Estimates, from a fitted model

Columns: ML-estimated highest zone-center phonon frequency [cm^-1]; ML-estimated formation enthalpy [eV atom⁻¹]; ML-estimated atomic volume [Å³]
NaAlSe2O6, 900 -1.80 12.6
Cs4HgP2, 336 -0.51 42
NaCr7Hg3Te2Se12, 288 -0.62 23
Mn2CdSe3, 221 -0.78 26
Li2PtBr6, 301 -1.01 25
Sr2MgTeO6, 789 -2.66 12.4
Ge2H2O3, 2121 -1.19 13.3
H8FeN3Cl4C5 (P21/c), 2919 -0.31 13.2
CsK2Br3, 119 -2.05 39
Tl2S3, 386 -0.24 26
Ba0.87Ca0.13TiS3, 402 -1.90 23
Fe3S2, 384 -0.42 13.7
Fe(ClO3)3, 1169 -0.30 14.6
PPdO2, 1080 -1.56 14.2
GaFeF5, 666 -2.73 12.3
BaCu3Ru4O12, 645 -1.29 10.7
Ba2YTa2FeO10, 830 -3.17 13.3
NaPrMo3O8, 820 -2.43 12.1
RbAuCl3, 320 -1.14 29
YIr2O9 (P-1), 835 -1.22 13.8
C2RbZn (P42/mmc), 1799 0.12 23
F2 (P63/mmc), 1116 -0.22 15.1
ClCuLaO4V, 842 -2.48 14.5
Na3Cd2Co6Cu3N8, 744 -0.06 12.5
Na4BeAs2, 677 -0.49 25
KAl(NH2)4, 3403 -0.50 10.1
K2CoC2, 1707 0.04 23
Ni2SnO4, 693 -1.56 10.8
SrScPO5, 1086 -3.40 12.7
Na5TlO4, 485 -1.40 14.8
Cs3Mo2Br0.92Cl0.08O7, 944 -2.17 23
As3O4, 807 -1.34 16.3